Estimates, from a fitted model

Columns: ML-estimated thermal conductivity [W/(m K)]; ML-estimated melting point [kelvins]
LaFe0.9Co0.1O3, 4.7, 1989
BaZrTe3, 0.53, 1576
SrK2SnSe4, 1.0, 1181
RuCrAs, 6.4, 1622
K2Eu2HgSe5, 1.0, 1233
In4Pt3O12, 8, 1693
Ca4GdFeB3S11, 1.4, 1311
Cs3Sb0.22Bi1.78Cl9, 0.30, 931
MgCr2Sb2, 5.7, 1239
CuCr1.7Sn0.3S4, 1.9, 1405
BaCuSO, 1.7, 1336
MnSi0.9443C0.0497, 7.5, 1510
Ba4P2S, 0.73, 1596
ZrPSb, 8, 1690
Cl9PSe, 0.9, 310
Sb3TaS7, 1.1, 993
MgYbCrC2, 4.8, 1783
Zr0.75Ti0.25CoSb [F-43m], 12, 1846
Mg4GeSe6, 1.5, 1334
Ca2Mo3O8, 6.4, 1751
Cs2Mg4CdSnSe8, 0.64, 1225
RbHgCl3, 0.8, 625
potassium thiogallate (KGaS2), 2.8, 1174
Na2PdO2, 4.2, 1285